ML estimates for possibly hypothetical materials.

When TaSn2/AlN(000-1) is calculated with ML-r2SCAN meta-GGA, the energy per unit interface area is 2.06 J/m².

We ran ML-r2SCAN meta-GGA on TiGe2/CdSe(10-10) and found that its energy per unit interface area is 0.62 J/m².

We ran ML-r2SCAN meta-GGA on HfRh on In2AsP(001) and found that its energy per unit interface area is 0.22 J/m².

When V5Si3/GaN(0001) is calculated with ML-r2SCAN meta-GGA, the energy per unit interface area is 2.19 J/m².

We ran ML-r2SCAN meta-GGA on Ti2Cu3/InGaP2(001) and found that its energy per unit interface area is -0.80 J/m².

We ran ML-r2SCAN meta-GGA on LaRh3/InGaAs2(110) and found that its energy per unit interface area is -0.42 J/m².

We ran ML-r2SCAN meta-GGA on PtSn/α-Ga2O3(0001) and found that its energy per unit interface area is 1.47 J/m².

When FeSn/6H-SiC(000-1) is calculated with ML-r2SCAN meta-GGA, the energy per unit interface area is 2.21 J/m².

When Yb3Si5/4H-SiC(000-1) is calculated with ML-r2SCAN meta-GGA, the energy per unit interface area is 2.05 J/m².

When HfSi/InGaAs2(001) is calculated with ML-r2SCAN meta-GGA, the energy per unit interface area is 0.75 J/m².

When NbIr/InGaAs2(001) is calculated with ML-r2SCAN meta-GGA, the energy per unit interface area is 0.96 J/m².

We ran ML-r2SCAN meta-GGA on BaGe/ZnO(10-10) and found that its energy per unit interface area is -1.27 J/m².

When PdBi2 on Si(001) is calculated with ML-r2SCAN meta-GGA, the energy per unit interface area is 0.57 J/m².

When BeCu/SiGe(110) is calculated with ML-r2SCAN meta-GGA, the energy per unit interface area is 1.18 J/m².

When MgPd/InGaAs2(110) is calculated with ML-r2SCAN meta-GGA, the energy per unit interface area is 0.57 J/m².

We ran ML-r2SCAN meta-GGA on RhGa/N-terminated diamond(001) and found that its energy per unit interface area is 3.70 J/m².